Rough figures, taken from calculations and perturbed at random

{"compound": "h-BN", "system": "B monovacancy", "method": "approximate HSE06", "remark": "v_B can rearrange into a lower defect", "E_CBM - E(1-/0) [eV]": 3.97}
{"compound": "sinoite (Si2N2O)", "system": "complex of Al incorporated on the Si sublattice and a H interstitial defect", "method": "approximate HSE06", "complex binding energy (energy cost of separating the pair) for Al_Si (q = -1) + H_i (q = +1) → (Al_Si-H_i) (q = 0) [eV]": 1.5}
{"compound": "Ga1 P1", "system": "complex of Mg incorporated on the Ga sublattice and Zn incorporated on the Ga sublattice", "method": "approximate HSE06", "complex binding energy (energy cost of separating the pair) for Mg_Ga (q = -1) + Zn_Ga (q = -1) → (Mg_Ga-Zn_Ga) (q = -2) [eV]": -0.43}
{"compound": "β-Ga2O3", "space_group": "C2/m", "system": "complex of S incorporated on the O sublattice and an O monovacancy", "method": "approximate HSE06", "remark": "S_O–v_O(+6) may not be converged; the host may rearrange around S_O–v_O(+6)", "E(4+/6+) - E_VBM [eV]": 0.48}
{"compound": "Hf1 O4 Zr1", "space_group": "Pc", "system": "complex of Ga incorporated on the Hf sublattice and Ti incorporated on the Hf sublattice, compositionally ordered alloy", "method": "approximate HSE06", "E(2-/1-) - E_VBM [eV]": 4.14}
{"compound": "monoclinic HfO2", "space_group": "P21/c", "system": "F on O's site next to Zr on Hf's site", "method": "approximate HSE06", "E(1-/0) - E_VBM [eV]": 5.54}
{"compound": "alpha-Al2O3", "space_group": "R-3c", "system": "Zn on Al's site next to Zr on Al's site", "method": "approximate HSE06", "E(1-/0) - E_VBM [eV]": 6.67}
{"compound": "CuAu-type InGaAs2", "system": "complex of an As monovacancy and an In monovacancy, compositionally ordered alloy", "method": "approximate HSE06", "remark": "v_In can rearrange into a lower defect", "complex binding energy (energy cost of separating the pair) for Fermi energy at mid-gap [eV]": 1.67}
{"compound": "As1 Ga1", "system": "complex of an As monovacancy and a H interstitial defect", "method": "approximate HSE06", "remark": "v_As–H_i(-2) can rearrange into a lower defect; v_As–H_i can rearrange into a lower defect", "E(2-/0) - E_VBM [eV]": 1.07}
{"compound": "rhombohedral perovskite LaAlO3", "system": "complex of Ca incorporated on the La sublattice and a H interstitial defect", "method": "approximate HSE06", "complex binding energy (energy cost of separating the pair) for Fermi energy at the conduction band edge [eV]": -0.27}
{"compound": "Ga1 N1", "system": "complex of As incorporated on the N sublattice and a N monovacancy", "method": "approximate HSE06", "E(1-/0) - E_VBM [eV]": 2.62}
{"compound": "Al1 N1", "system": "complex of Y incorporated on the Al sublattice and a N monovacancy", "method": "approximate HSE06", "E(0/1+) - E_VBM [eV]": 4.15}
{"compound": "4H-SiC", "system": "complex of B incorporated on the C sublattice and vanadium incorporated on the Si sublattice", "method": "approximate HSE06", "complex binding energy (energy cost of separating the pair) for Fermi energy at mid-gap [eV]": 0.69}
{"compound": "monoclinic ZrO2", "space_group": "P2_1/c", "system": "complex of Hf incorporated on the Zr sublattice and a H interstitial defect", "method": "approximate HSE06", "complex binding energy (energy cost of separating the pair) for Hf_Zr (q = 0) + H_i (q = +1) → (Hf_Zr-H_i) (q = +1) [eV]": -0.25}
{"compound": "zinc-blende SiGe", "system": "complex of As incorporated on the Si sublattice and a F interstitial defect, compositionally ordered alloy", "method": "approximate HSE06", "remark": "F_i can rearrange into a lower defect", "complex binding energy (energy cost of separating the pair) for Fermi energy at mid-gap [eV]": 0.41}
{"compound": "anatase TiO2", "system": "complex of F incorporated on the O sublattice and N incorporated on the O sublattice", "method": "approximate HSE06", "remark": "F_O–N_O(+8) may not be converged; F_O–N_O(+6) has rearranged away from the named sites; F_O–N_O(+6) may not be converged", "E(6+/8+) - E_VBM [eV]": 0.63}